crystal	symmetry	functional	largest principal value of ω$_p$ [eV]
Ta$_{28}$Al$_{10}$Fe$_3$Si$_9$	Cmce, no. 64	ML-r2SCAN meta-GGA	2.27